Estimated by a model fitted to DFT

At the surrogate HSE06 level, interstitial Na and N occupying one B site on neighbouring sites in bulk hexagonal BN (remark: shallow levels aren't counted) shows a transition level above valence band (-1/-2) of 5.5 eV.

At the ML-estimated HSE06 level, a complex of Cd on the Ga site and a Ga vacancy in zinc-blende GaAs (remark: shallow levels aren't counted) shows a ε(0/-2) − E_V of 0.51 eV.

According to surrogate HSE06, migration of interstitial nickel in TiO2 (I41/amd) (anatase, charge 0) has a migration energy of 0.66 eV.

At the ML-HSE06 level, Li on Ga's site next to interstitial Ga in β-Ga2O3 (C2/m) (remark: shallow levels aren't counted) shows a ε(+2/+1) referenced to the valence band edge of 0.72 eV.

At the estimated HSE06 level, a complex of scandium at a carbon site and a carbon vacancy in 4H-SiC shows a complex binding energy, Sc_C(0) + v_C(+2) → Sc_C–v_C(+2) of 2.09 eV.

According to ML-HSE06, the nearest-neighbour pair of O at an interstitial site and Cd on the C sublattice in diamond (remark: shallow levels aren't counted) has a 0/-1 level relative to the VBM of 2.76 eV.

According to surrogate HSE06, the 1NN complex of a single La atom replacing Zn with the B-on-Zn substitution in wurtzite ZnO has a neutral binding energy of -0.09 eV.

At the ML-predicted r2SCAN level, Sb atom at an interstitial site with charge +3 in BeO (P63mc) (wurtzite) shows a rate-limiting migration barrier of 2.45 eV.